Machine-learning estimates, not calculations

According to surrogate r²SCAN+rVV10, Tl(10-11) on Cs2PtCl6(111) (remark: this method failed a lab check: work of separation) has a work of separation W_sep of 0.4 J m⁻².

At the surrogate r²SCAN+rVV10 level, Bi2O2Se(101) on Tm2O2S(0001) shows a work of separation W_sep of 0.6 J m⁻².

At the surrogate r²SCAN+rVV10 level, FeSn(0001) on Cu(100) shows a work of separation W_sep of 3.1 J m⁻².

At the surrogate r²SCAN+rVV10 level, Nb5N6(10-10) on Ca4Sb2O(001) (remark: this method failed a lab check: work of separation) shows a work of separation W_sep of 1.8 J m⁻².

At the surrogate r²SCAN+rVV10 level, NaI(110) on FeSi(100) shows a work of separation W_sep of 0.8 J m⁻².

According to surrogate r²SCAN+rVV10, GaP(110) on CdTe(110) has a work of separation W_sep of 0.6 J m⁻².

At the surrogate r²SCAN+rVV10 level, Ir(110) on WSi2(001) shows a work of separation W_sep of 5.2 J m⁻².

At the surrogate r²SCAN+rVV10 level, PbWO4(001) covered by Ru(0001) (remark: this method failed a lab check: a work of adhesion's change between two substrates) shows a work of separation W_sep of 1.2 J m⁻².

At the surrogate r²SCAN+rVV10 level, I4/mcm Hf2Si(211) on Im-3m Ta(110) shows a work of separation W_sep of 4.6 J m⁻².

According to surrogate r²SCAN+rVV10, VN(100) on LiNbO2(0001) (remark: this method failed a lab check: work of separation) has a work of separation W_sep of 1 J m⁻².

At the surrogate r²SCAN+rVV10 level, Co(0001) on MoN(0001) (δ-MoN structure) (remark: this method has passed no lab check, and failed one on pairs that react) shows a work of separation W_sep of 3.6 J m⁻².

At the surrogate r²SCAN+rVV10 level, KH(100) on Ga2AsP(001) [zincblende (100)] shows a work of separation W_sep of 0.8 J m⁻².